Machine-learning estimates, not calculations

* hexagonal Mo2GaC(0001) on a cubic ScPt3(100) substrate: ML-predicted r2SCAN+rVV10 work of separation 5.1 J m⁻²
* Pnma Ni2Si(101) on Pnma SnS(100): ML-predicted r2SCAN+rVV10 (remark: this method failed a lab check: work of separation) work of separation 1.1 J m⁻²
* C2/c Ta2O5(110) on F-43m GaN(110): ML-predicted r2SCAN+rVV10 work of separation 1.4 J m⁻²
* Cu(001) on SrMoO4(001) (scheelite structure): ML-predicted r2SCAN+rVV10 (remark: this method failed a lab check: a work of adhesion's change between two substrates) work of separation 0.7 J m⁻²